At the ML-r²SCAN+rVV10 level, the (010) surface plane of triclinic Th7Ag3Sn16As7 in P1 shows a surface energy of 1.0 J/m2.
At the ML-r²SCAN+U level, orthorhombic BeAlMoO4 in Pnma (T/K = 300) shows a κL (isotopically pure) of 27 W m⁻¹ K⁻¹.
According to ML-r²SCAN with HSE06 band edges, the AuCu3/3C-SiC(110) interface (remark: this method failed a lab check) has an electron injection barrier of 0.6 eV.
According to ML-r²SCAN+rVV10, hexagonal Ra5Sr5Hg6BiSb in P6_3mc has an estimated E_gap of 0.0 eV.
At the ML-r2SCAN level, the (130) surface plane of tetragonal ScIr4Ge4 in P4_2/n shows a vacuum work function of 4.6 eV.
According to ML-r²SCAN on a learned potential's paths, Ru hopping between interstitial positions in cubic VRu3 in Pm-3m (path: the easiest) has a diffusion barrier of 0.4 eV.
At the ML-HSE06 level, a Sc-on-Y substitution (Sc_Y) in hexagonal yttrium fluoride in P6_3/m (remark: further charges may be stable) shows an E(0/−1) - E_VBM of 8.4 eV.
At the ML-r²SCAN+rVV10 level, orthorhombic KLiCaZnSb4 in Pmmn shows a shear modulus of elasticity of 19 GPa.
At the ML-HSE06 level, monoclinic NbVP2S6 in C2 (remark: without LO-TO splitting) shows a maximum zone-center phonon frequency (no LO-TO splitting) of 582 cm-1.
At the ML-HSE06 level, triclinic MnCuTe2IO10 in P-1 shows an optical dielectric constant of 4.1.
At the ML-r²SCAN+rVV10 with HSE06 band edges level, Pd(001) on top of YPO4(100) (zircon structure) shows an electron injection barrier of 4.2 eV.
According to ML-r2SCAN, hexagonal Y2Cu5Bi in P-6m2 (remark: without LO-TO splitting) has a maximum zone-center phonon frequency (no LO-TO splitting) of 213 cm-1.
According to ML-HSE06, Ge45As8Se47 glass (remark: a learned potential made the glass) has an estimated bandgap energy with band tails omitted of 1.8 eV.
According to ML-HSE06, a missing Cd atom (v_Cd) in tetragonal MgCdTe2As4 in I-4 (remark: further charges may be stable) has an E(+1/0) - E_VBM of 0.2 eV.
At the ML-HSE06 level, the (01-18) surface plane of rhombohedral SrAl2Te(BTe3)2 in R-3c (from the bulk band edges) shows an ionization energy of 5.8 eV.
At the ML model of the study of adsorption in HSE06+D4 (starting from r²SCAN+rVV10's structures) level, the (112) surface of AlGe8Sb in C2/c shows an E_ads of CO (HSE06+D4) of -0.8 eV.